Calculated results with some random noise added

Compound	Symmetry	System	Functional	Remark	Result
4H-SiC	-	He diffusing interstitially, neutral charge state	approximate DFT (r2SCAN)	-	2D migration barrier in the (0 0 1) plane 2.62 eV
zinc-blende ZnTe	-	Sb diffusing interstitially, 1- charge state	approximate hybrid DFT (HSE06)	The final single points moved r2SCAN's barrier by +0.14 eV, so it depends on the k-points, or on which electronic state a run finds	migration barrier for 3D diffusion 0.61 eV
beta-Ga2O3	C2/m	Al on Ga's site next to Mg on Ga's site	approximate hybrid DFT (HSE06)	-	pairing energy (Al_{Ga}^{×} + Mg_{Ga}^{×} -> (Al_{Ga}-Mg_{Ga})^{×}, energy cost of separating the pair) 0.2 eV
bixbyite Sc2O3	-	Br diffusing interstitially, 1- charge state	approximate hybrid DFT (HSE06)	In r2SCAN a form with the displaced host atom further from the guest, or the host further rearranged, lies up to 1.2 eV below the lowest compact form	migration barrier for 3D diffusion 1.64 eV
ZnSe	F-43m	Mo migration by the interstitial mechanism, zinc-blende, charge +1, unpaired electrons: 1	approximate DFT (r2SCAN)	The search reached its limit of time before it had tried every likely hop, so a lower path is likelier than usual; If the spin changes on the way, to 3 unpaired electrons, the barrier in r2SCAN could be as low as 0.98 eV; If the spin changes on the way, to 5 unpaired electrons, the barrier in r2SCAN could be as low as 0.67 eV	migration barrier for 3D diffusion 1.55 eV
monoclinic ZrO2	-	He diffusing interstitially, neutral charge state	approximate DFT (r2SCAN)	-	2D migration barrier in the (1 0 0) plane 1.59 eV
wurtzite GaN	-	Mg incorporated on the Ga sublattice adjacent to Be incorporated on the Ga sublattice	approximate hybrid DFT (HSE06)	the host may rearrange around Be_Ga–Mg_Ga(+1)	ε(+1/−1) − Ev 0.33 eV
AlN	P63mc	Fe migration by the interstitial mechanism, wurtzite, charge +2	approximate DFT (r2SCAN)	At the highest saddle the closed shell isn't the lowest electronic state; If the spin changes on the way, to 4 unpaired electrons, the barrier in r2SCAN could be as low as 1.30 eV; In HSE06 the form with 4 unpaired electrons is 0.10 eV lower, and its own barrier is 1.11 eV; If the spin changes on the way, to 2 unpaired electrons, the barrier in r2SCAN in the smaller cell could be as low as 1.97 eV	2D migration barrier in the (0 0 1) plane 3.45 eV
zinc-blende SiGe	-	Si-site vacancy adjacent to B incorporated on the Ge sublattice, alloy in an ordered configuration	approximate hybrid DFT (HSE06)	-	Ec − ε(+1/0) 1.16 eV
alpha-quartz SiO2	-	Cu at an interstitial site adjacent to C incorporated on the O sublattice	approximate hybrid DFT (HSE06)	-	pairing energy (C_{O}^{×} + Cu_{i}^{•} -> (C_{O}-Cu_{i})^{•}, energy cost of separating the pair) 0.79 eV
HfZrO4	Pc	Sr incorporated on the Hf sublattice adjacent to Sr incorporated on the Hf sublattice, alloy in an ordered configuration	approximate hybrid DFT (HSE06)	Sr_Hf–Sr_Hf(-4) can rearrange into a lower defect	pairing energy (Sr_{Hf}′′ + Sr_{Hf}′′ -> (Sr_{Hf}-Sr_{Hf})′′′′, energy cost of separating the pair) -0.96 eV
diamond cubic Si	Fd-3m	substitutional Pt dopant adjacent to a substitutional Ga dopant	approximate hybrid DFT (HSE06)	-	pairing energy (Ga_{Si}′ + Pt_{Si}^{•} -> (Ga_{Si}-Pt_{Si})^{×}, energy cost of separating the pair) 0.39 eV
zinc-blende InP	F-43m	Si incorporated on the In sublattice adjacent to antisite P on the In sublattice	approximate hybrid DFT (HSE06)	-	ε(+3/+2) − Ev 0.5 eV
β-Si3N4	-	Br diffusing interstitially, 1- charge state	approximate hybrid DFT (HSE06)	-	migration energy barrier along the [0 0 1] direction 0.06 eV
alpha-Al2O3	-	O-site vacancy adjacent to Zn incorporated on the Al sublattice	approximate hybrid DFT (HSE06)	-	pairing energy (Fermi energy at mid-gap, energy cost of separating the pair) 1.46 eV
diamond-cubic Ge	-	substitutional Si dopant adjacent to a substitutional Al dopant	approximate hybrid DFT (HSE06)	-	pairing energy (Fermi energy at mid-gap, energy cost of separating the pair) -0.36 eV